The (10-14) face of TiZrN2 (R-3m, #166) was studied in an ML model of the study of adsorption in HSE06 (starting from r2SCAN's structures), where its hybrid-DFT (HSE06) adsorption energy for *S equals -1.2 eV.
Within an ML model of the study of adsorption in HSE06+D4 (starting from r2SCAN's structures), the (1 0 1) face of HoAlGa (Pnma, #62) is found to have a ΔE_ads(NH3) at the HSE06-D4 level of -1.2 eV.
Within an ML model of the study of adsorption in HSE06 (starting from r2SCAN's structures), the (1 1 -1) face of La2Rh3C2 (C2/m, #12) is found to have an energy of adsorption of CO from the Heyd–Scuseria–Ernzerhof (HSE06) functional of -2.3 eV.
The (001) surface of BaSnO2 (Pmmn) was studied in ML-RPBE, where its RPBE adsorption energy of H equals 0.0 eV.
Within an ML model of the study of adsorption in HSE06+D4 (starting from r2SCAN's structures), the (011) surface of ZrMnFe (Imma) is found to have an energy change on nitrogen adsorption using the HSE06 hybrid functional with Grimme's D4 dispersion of -2.5 eV.
The (1 0 0) face of La4Ga3Sn (Pmm2, #25) was studied in ML-r²SCAN, where its meta-GGA (r2SCAN) adsorption energy for *H equals -0.7 eV.
The (01-15) face of CoPtTe3 (R-3m, #166) was studied in ML-BEEF-vdW, on RPBE's structures, where its adsorption energy ΔE_H calculated with the BEEF-vdW functional equals 0.1 eV.
The (1 1 1) face of TaPtBe (Pnma, #62) was studied in ML-RPBE, where its RPBE adsorption energy of N equals -1.8 eV.
Within ML-RPBE, the (0001) surface of Bi2U3S6 (P63/mcm) is found to have a RPBE adsorption energy of CH3 of 0.7 eV.
Within ML-r²SCAN, the (1 0 1) face of DyNiMg (Pnma, #62) is found to have a meta-GGA (r2SCAN) adsorption energy for *H of -0.9 eV.
The (0 1 1) face of Sc3Zn8 (Immm, #71) was studied in an ML model of the study of adsorption in HSE06 (starting from r2SCAN's structures), where its hybrid-DFT (HSE06) adsorption energy for *H equals -0.5 eV.
The (1 0 0) face of LiZnTiVN4 (Pc, #7) was studied in an ML model of the study of adsorption in HSE06+D4 (starting from r2SCAN's structures), where its energy change on hydrogen adsorption using the HSE06 hybrid functional with Grimme's D4 dispersion equals -0.9 eV.
Within ML-RPBE, the (10-14) face of Zr5C3Bi2 (R-3m, #166) is found to have a RPBE adsorption energy of N of -1.1 eV.
The (0001) face of Ti3PC2 (P6_3/mmc, #194) was studied in an ML model of the study of adsorption in HSE06 (starting from r2SCAN's structures), where its hybrid-DFT (HSE06) adsorption energy for *H equals -1.2 eV.
The (10-11) face of MgSnO3 (R-3, #148) was studied in an ML model of the study of adsorption in HSE06+D4 (starting from r2SCAN's structures), where its energy change on hydrogen adsorption using the HSE06 hybrid functional with Grimme's D4 dispersion equals -0.3 eV.
The (0001) face of CoNi4Pd11 (R-3m, #166) was studied in ML-RPBE, where its RPBE adsorption energy of H equals -0.3 eV.